Predictions of a model fitted to DFT for materials that may not exist (not simulated directly).

ML-DFT (r2SCAN) gives PtAl<sub>2</sub>/InGaAs<sub>2</sub> (001) an interface energy per unit area of 0.90 J/m².